Properties predicted by machine learning for real and hypothetical materials:

- trigonal BaCa2Se3 (P-3m1, No. 164), Ca_Ba, growth conditions most conducive to defect formation: ML-r²SCAN+rVV10 with HSE06 band edges (remark: further charges may be stable) formation energy with Fermi level in mid gap -0.08 eV
- K4Dy3BiS8 (R-3m), Bi on K's site, in the growth that favours it most: ML-r²SCAN+rVV10 with HSE06 band edges (remark: further charges may be stable) formation energy with Fermi level in mid gap 0.32 eV
- rhombohedral CdAlPSe (R3m, No. 160), Tb_Cd, growth conditions most conducive to defect formation: ML-r²SCAN+rVV10 with HSE06 band edges (remark: further charges may be stable) formation energy with Fermi level in mid gap 1.44 eV
- cubic Ag7VS6 (P2_13, No. 198), Cl_S, growth conditions most conducive to defect formation: ML-r²SCAN with HSE06 band edges (remark: further charges may be stable) formation energy with Fermi level in mid gap 0.43 eV
- rhombohedral BaGe(BO3)2 (R-3, No. 148), K_Ba, growth conditions most conducive to defect formation: ML-r²SCAN with HSE06 band edges (remark: further charges may be stable) formation energy with Fermi level in mid gap -0.29 eV
- triclinic Ba5HfSi2WO14 (P-1, No. 2), Al_Si, growth conditions most conducive to defect formation: ML-r²SCAN with HSE06 band edges (remark: further charges may be stable) formation energy with Fermi level in mid gap 0.03 eV
- Lu2Ge2O7 (Fd-3m), interstitial B: an ML model of the study of a defect (r²SCAN, against HSE06's band edges) (remark: further charges may be stable) defect's formation energy in mid-gap, under the growth that favours it 2.88 eV
- tetragonal GaAlP2 (P-4m2, No. 115), Si_Ga: an ML model of the study of a defect (r²SCAN, against HSE06's band edges) (remark: further charges may be stable) defect's formation energy in mid-gap, under the growth that favours it 0.00 eV
- orthorhombic InPO4 (Cmcm, No. 63), Au_In, growth conditions most conducive to defect formation: ML-r²SCAN with HSE06 band edges (remark: further charges may be stable) formation energy with Fermi level in mid gap 1.94 eV
- SrIrF6 (C2/m), I on the Ir site, optimal growth conditions for forming the defect: ML-r²SCAN with HSE06 band edges (remark: further charges may be stable) formation energy with Fermi level in mid gap 2.24 eV
- monoclinic Na2Hf3Tl4O9 (P2_1/m, No. 11), O_i, growth conditions most conducive to defect formation: ML-r²SCAN+rVV10 with HSE06 band edges (remark: further charges may be stable) formation energy with Fermi level in mid gap 1.05 eV
- Na4Ag2MnCl8 (C2/m), S on Cl's site: an ML model of the study of a defect (r²SCAN+rVV10, against HSE06's band edges, with one trapped carrier's self-interaction removed) (remark: further charges may be stable) defect's formation energy in mid-gap, under the growth that favours it 0.99 eV
- rhombohedral LiNiAlBr6 (R3, No. 146), Si_Al, growth conditions most conducive to defect formation: ML-r²SCAN with HSE06 band edges (remark: further charges may be stable) formation energy with Fermi level in mid gap 0.78 eV
- triclinic Cs8Zn11GeS16 (P1, No. 1), Mn_Zn: an ML model of the study of a defect (r²SCAN, against HSE06's band edges, with one trapped carrier's self-interaction removed) (remark: further charges may be stable) defect's formation energy in mid-gap, under the growth that favours it -0.02 eV
- orthorhombic ScIrSe3 (Pnma, No. 62), v_Se, growth conditions most conducive to defect formation: ML-r²SCAN+rVV10 with HSE06 band edges (remark: further charges may be stable) formation energy with Fermi level in mid gap 2.17 eV
- monoclinic Sc2O3 (C2/m, No. 12), N_O, growth conditions most conducive to defect formation: ML-r²SCAN with HSE06 band edges (remark: further charges may be stable) formation energy with Fermi level in mid gap 1.36 eV
- monoclinic Cs2NpB2O7 (C2/c, No. 15), Cu_i, growth conditions most conducive to defect formation: ML-r²SCAN+rVV10 with HSE06 band edges (remark: further charges may be stable) formation energy with Fermi level in mid gap 1.17 eV
- rhombohedral Ga3AlO6 (R-3, No. 148), Zn_Ga, growth conditions most conducive to defect formation: ML-r²SCAN with HSE06 band edges (remark: further charges may be stable) formation energy with Fermi level in mid gap 0.95 eV
- trigonal BaMg2N2 (P-3m1, No. 164), Ge_N, growth conditions most conducive to defect formation: ML-r²SCAN with HSE06 band edges (remark: further charges may be stable) formation energy with Fermi level in mid gap 4.15 eV
- tetragonal Cu2BeSiTe4 (I-42m, No. 121), Cu_Be, growth conditions most conducive to defect formation: ML-r²SCAN+rVV10 with HSE06 band edges (remark: further charges may be stable) formation energy with Fermi level in mid gap -0.29 eV
- trigonal Mg3Sb2 (P-3m1, No. 164), N_Sb, growth conditions most conducive to defect formation: ML-r²SCAN+rVV10 with HSE06 band edges (remark: further charges may be stable) formation energy with Fermi level in mid gap 1.52 eV
- monoclinic Ga2AlTe3 (C2/m, No. 12), F_Te: an ML model of the study of a defect (r²SCAN+rVV10, against HSE06's band edges) (remark: further charges may be stable) defect's formation energy in mid-gap, under the growth that favours it 1.85 eV
- As4S4 (P21/c), Sn on As's site: an ML model of the study of a defect (r²SCAN+rVV10, against HSE06's band edges) (remark: further charges may be stable) defect's formation energy in mid-gap, under the growth that favours it 1.04 eV
- monoclinic Ge2TeSe (Pm, No. 6), F_Te, growth conditions most conducive to defect formation: ML-r²SCAN+rVV10 with HSE06 band edges (remark: further charges may be stable) formation energy with Fermi level in mid gap 1.24 eV